compound, symmetry, theory, result
IrZrSrO6, "P312, no. 149", ML-r2SCAN meta-GGA, effective mass of holes 6 mₑ
SnSr3Sb2O7F2, "Imm2, no. 44", "ML-r2SCAN+rVV10, averaged at 300 K", direction-averaged hole mass 1.0 mₑ
PaLiRbBr6, "P-31c, no. 163", ML-r2SCAN+rVV10, effective mass of holes 48 mₑ
MnTa4Cs2SiSe11, "P-1, no. 2", ML-r2SCAN meta-GGA, effective mass of holes 4 mₑ
Pa2Sr2O7, "P21, no. 4", ML-r2SCAN meta-GGA, effective mass of holes 2.9 mₑ
CrCu2Sb4Xe8F45, I-4, ML-r2SCAN+U, effective mass of holes 32 mₑ
Si15H15F3N2O2P, "P-1, no. 2", ML-r2SCAN+rVV10, effective mass of holes 4 mₑ
RbBa2CrBr8, P2/m, ML-r2SCAN+U+rVV10, effective mass of holes 4 mₑ
Ti2LiN3, "Immm, no. 71", ML-r2SCAN meta-GGA, effective mass of holes 0.4 mₑ
BeTl6F8, "Fm-3m, no. 225", ML-r2SCAN meta-GGA, effective mass of holes 1.4 mₑ
KMgF3, Pm-3m, ML-r2SCAN meta-GGA, effective mass of holes 4 mₑ
InBePS4, "Fmm2, no. 42", ML-r2SCAN meta-GGA, effective mass of holes 0.9 mₑ
Fe3O5Ag, "P21/c, no. 14", ML-r2SCAN+U, effective mass of holes 4 mₑ
Rb2Ba3NpO6, C2/m, ML-r2SCAN meta-GGA, effective mass of holes 26 mₑ
Rb2AsPF12, "Fddd, no. 70", ML-r2SCAN meta-GGA, effective mass of holes 22 mₑ
IrSr3NaO6, "P1, no. 1", ML-r2SCAN meta-GGA, effective mass of holes 9 mₑ
Sr2SeO6H2, "C2/c, no. 15", ML-r2SCAN meta-GGA, effective mass of holes 6 mₑ
CuClF, "P42/mmc, no. 131", ML-r2SCAN+U, effective mass of holes 2.3 mₑ
CrZn3N4, "Pmn21, no. 31", ML-r2SCAN meta-GGA, effective mass of holes 1.2 mₑ
Ag4Cu2Be3O6, "I41/acd, no. 142", "ML-r2SCAN, without spin-orbit coupling, averaged at 300 K, over all directions", direction-averaged hole mass 2.6 mₑ
Zr3As2H4O13, "P21/c, no. 14", ML-r2SCAN meta-GGA, effective mass of holes 9 mₑ
AlNiNd3S7, "P63, no. 173", ML-r2SCAN+rVV10, effective mass of holes 2.9 mₑ
CrCaNaF6, "C2/c, no. 15", ML-r2SCAN+U, effective mass of holes 39 mₑ
Mn3Ca2OsO6, C2/m, ML-r2SCAN meta-GGA, effective mass of holes 4 mₑ